Sr2GaSnN (P21/m) was studied in ML-r²SCAN+rVV10, where its estimated energy gap equals 0.04 eV.